Machine-learning estimates, not calculations

Compound & Functional & Remark & Result \\
\hline
interface between Be(0001) and berlinite-structured GaPO4(01−12) & ML-r2SCAN+rVV10 & this method failed a lab check: a work of adhesion's change between two substrates & interface separation energy 1.24 J/m^2 \\
P63/mmc Be(10-11) on Cmcm ZrSi2(001) & ML-r2SCAN+rVV10 & - & work of separation per unit area 2.45 J/m^2 \\
orthorhombic W2C(010) with a B2 ErMg(110) overlayer & ML-r2SCAN+rVV10 & - & work of separation per unit area 3.97 J/m^2 \\
interface between Pb(111) and spinel-structured ZnAl2O4(001) & ML-r2SCAN+rVV10 & this method failed a lab check: a work of adhesion's change between two substrates & interface separation energy 0.45 J/m^2 \\
F-43m BeSe(100) on Pna21 ZnSiN2(010) & ML-r2SCAN+rVV10 & - & work of separation per unit area 2.15 J/m^2 \\
Fm-3m HoS(100) on Fm-3m RbBr(100) & ML-r2SCAN+rVV10 & this method failed a lab check: work of separation & work of separation per unit area 0.39 J/m^2 \\
hexagonal ZrB2(10-11) with a CsCl-type NdCd(110) overlayer & ML-r2SCAN+rVV10 & - & work of separation per unit area 2.51 J/m^2 \\
tetragonal Tb2O2Te(103) with a Heusler Co2MnGe(110) overlayer & ML-r2SCAN+rVV10 & this method failed a lab check: work of separation & work of separation per unit area 1.6 J/m^2 \\
interface between Ca(001) and anti-anatase-structured Mo2N(101) & ML-r2SCAN+rVV10 & this method has passed no lab check, and failed one on pairs that react & interface separation energy 2.61 J/m^2 \\
interface between Ag(001) and Fe2P-structured Pd2Si(0001) & ML-r2SCAN+rVV10 & this method has passed no lab check, and failed one on pairs that react & interface separation energy 2.32 J/m^2 \\
cubic ThN(100) with a TiSi2(010) [Cmcm] overlayer & ML-r2SCAN+rVV10 & - & work of separation per unit area 3.58 J/m^2 \\
orthorhombic Ag3PSe4(010) with an InSe(0001) [P63/mmc] overlayer & ML-r2SCAN+rVV10 & - & work of separation per unit area 0.26 J/m^2 \\
hexagonal Sc5Ge3(0001) with a tetragonal PdHg(101) overlayer & ML-r2SCAN+rVV10 & - & work of separation per unit area 2.57 J/m^2 \\
Pm-3m ThRh3(100) on I4/mmm HfH2(101) & ML-r2SCAN+rVV10 & - & work of separation per unit area 4.32 J/m^2 \\
cubic GeTe(110) with a M-LiTa3O8(110) overlayer & ML-r2SCAN+rVV10 & - & work of separation per unit area 0.41 J/m^2 \\
rhombohedral InSe(0001) with an orthorhombic BaBr2(100) overlayer & ML-r2SCAN+rVV10 & - & work of separation per unit area 0.19 J/m^2 \\